compound  symmetry  method  rigidity modulus [GPa]
BiMnSnO6  #102  ML-r²SCAN  71